Crystal  Space group  System  Method  Remark  Result
Co3Ta7O20  No. 65  neutral vacant oxygen site (Va_O), O-rich  ML-r2SCAN  -  formation enthalpy 5.58 eV
largely disordered Ru3Cd on amorphous Al2O3, with 4.5 interfacial O atoms per nm²  -  -  ML-r2SCAN  a learned potential made the glass  unrelaxed W_sep 2.10 J m⁻²